## double-layer AsSe₂
ML-r2SCAN+rVV10 results
remark: this method failed a lab check
work of separation: 0.303 J/m2

## hexagonal KHgC₄ (P6/mmm, #191)
ML-r2SCAN results
heat of formation: -0.03 eV atom⁻¹

## Ca4AgSn (C2/c)
ML-r2SCAN results
estimated electronic band gap: 0.00 eV

## monoclinic Y₂WO₆ (C2/c, #15)
ML-r2SCAN0 results
high-frequency dielectric constant: 3.86